Every entry in this file is a machine-learned estimate of what the listed functional would return, not a calculated or measured result. Some random noise has been added.

For the relaxed work of separation (cost per unit area of detaching the film, with the impurity on the more favourable face) of a layer of Ce(001) on a substrate of TaSi2(10-11) (C40 structure) with Al at 1.30 monolayer coverage sandwiched between them (remark: not checked against measurements), estimated r2SCAN yields 2.7 J/m².
[estimated r2SCAN] The dopant segregation energy for ScIr on Si(111) with the Zn-on-Si substitution at the interface (remark: an idealized interface) is about -1.8 eV.
In the estimated r2SCAN description of the HfGe/Si(111) heterointerface hosting B substituting for Si (remark: an idealized interface), the energy of segregation (dopant at the optimal interface site minus dopant in the semiconductor) is about -1.7 eV.
What does estimated HSE06 give for the neutral-pair binding energy (positive when the pair is more stable than its separate neutral parts) of the 1NN complex of a single Au interstitial with Ge on the Sc sublattice in bixbyite Sc2O3? 3.3 eV.
Within estimated r2SCAN+rVV10, the work of separation for the TiN(001)/La-ended X1 oxyorthosilicate-type La2SiO5(010) boundary decorated with a sheet density of 6.5e14 C atoms per cm² (remark: this method failed a lab check: a work of adhesion's change between two substrates) comes to 0.8 J/m².
This section concerns spinel-type MgAl2O4(001) coated with Pd(111), with an amount of O equivalent to 1/2 ML at the boundary (remark: not checked against measurements), whose work of separation after relaxation in estimated r2SCAN is 0.5 J/m2.
The binding energy (drop in energy from two distant neutral defects to one neutral pair) for a complex of the Ni_B substitutional defect and a single N interstitial at nearest-neighbour separation in zinc-blende BAs, according to estimated HSE06, is 1.33 eV.
With the estimated HSE06 functional, the total binding energy (energy released on assembling the neutral cluster from isolated neutral defects) for a vacancy whose nearest neighbours include one As and two In in Si (Fd-3m) works out to 4.94 eV.
For the relaxed separation work (lower of the values for leaving the impurity on the film or on the substrate) for the Mo(110)-on-NaCl(110) (rock salt structure) interface carrying 1.4e15 atoms/cm² of Cl (remark: this method failed a lab check: a work of adhesion's change between two substrates), the estimated r2SCAN+rVV10 value is about 0.7 J/m².
For the GaV cluster in Ge with a single Au interstitial attached, the neutral-interstitial binding energy expected from estimated HSE06 is 4.9 eV.
Modelling F at an interstitial site in the interfacial region of amorphous Ti0.8Zr0.2O2/Ge(001) (remark: an idealized interface; a learned potential made the glass) with estimated r2SCAN, one finds that the energy of segregation (dopant at the optimal interface site minus dopant in the semiconductor) is -1.1 eV.
